Estimates from a network trained on simulations for real and hypothetical materials.

Q: What does ML-r2SCAN+rVV10 give for silicon calcium oxynitride glass (Si0.8Ca0.2O0.863N0.625) (remark: a learned potential made the glass)?
A: The tensile modulus is 121 GPa.